Properties predicted by machine learning for known or invented materials

We ran ML-HSE on a missing O atom in β-zinc(II) oxalate (remark: further charges may be stable) and found that its acceptor ionization energy (-1/0) is 4.2 eV.
We ran ML-r²SCAN on monoclinic Y₄MnN₅ (space group Cm) and found that its formation energy from the elements is -1.6 eV/atom.